Properties predicted by machine learning for materials that may not exist

ML-r2SCAN meta-GGA predicts that VFe4Ga3 (Fmmm) has a plasma frequency of 2.5 eV.
ML-r2SCAN meta-GGA predicts that Co4Ni5Al (Cmmm) has a plasma frequency of 5.3 eV.
ML-r2SCAN+rVV10 predicts that Sr6Ca8Sb9Pd12Au (C2) has a plasma frequency of 2.3 eV.
ML-r2SCAN meta-GGA gives La4SnCBi (Cmcm) a plasma frequency of 2.0 eV.
ML-r2SCAN meta-GGA gives ZnSr12Bi3 (P1) a plasma frequency of 1.1 eV.
ML-r2SCAN meta-GGA gives SrLa2Pt (R3m) a plasma frequency of 2.1 eV.
ML-r2SCAN meta-GGA predicts that Sc4Zn3Nb (R-3m) has a plasma frequency of 3.1 eV.
ML-r2SCAN meta-GGA predicts that Na2Zn3 (R-3m) has a plasma frequency of 5.7 eV.
ML-r2SCAN meta-GGA gives Ta3GaCN (P-3m1) a plasma frequency of 3.8 eV.
ML-r2SCAN meta-GGA predicts that Ti3Zn2In (P4/mmm) has a plasma frequency of 3.6 eV.
ML-r2SCAN meta-GGA predicts that Ni8Zn2Sn (C2/m) has a plasma frequency of 4.3 eV.
ML-r2SCAN meta-GGA gives SrTlHg6 (Pm-3m) a plasma frequency of 5.7 eV.
ML-r2SCAN meta-GGA predicts that Zr8C3N2 (C2/m) has a plasma frequency of 2.7 eV.
ML-r2SCAN meta-GGA gives Ca2Pt2Sc (C2/c) a plasma frequency of 2.7 eV.
ML-r2SCAN meta-GGA gives CaRhSi3 (I4mm) a plasma frequency of 4.6 eV.
ML-r2SCAN+rVV10 predicts that Rh5Zn2In5 (Pmn21) has a plasma frequency of 4.0 eV.
ML-r2SCAN meta-GGA gives SmMgZn4 (F-43m) a plasma frequency of 4.7 eV.
ML-r2SCAN meta-GGA predicts that Pd5GeSb (P4/mmm) has a plasma frequency of 4.3 eV.
ML-r2SCAN meta-GGA gives SrPd4Si (Pnma) a plasma frequency of 3.5 eV.
ML-r2SCAN meta-GGA predicts that LaSrIn2 (Cmmm) has a plasma frequency of 3.5 eV.
ML-r2SCAN meta-GGA gives Cr4GeSb7 (Pm) a plasma frequency of 1.9 eV.
ML-r2SCAN meta-GGA gives Ta2Ga2Fe3As3 (R-3m) a plasma frequency of 2.0 eV.
ML-r2SCAN meta-GGA predicts that La6Ag5Al (Cmmm) has a plasma frequency of 3.1 eV.
ML-r2SCAN meta-GGA gives La6Al5Mo3Pd18 (Imm2) a plasma frequency of 2.2 eV.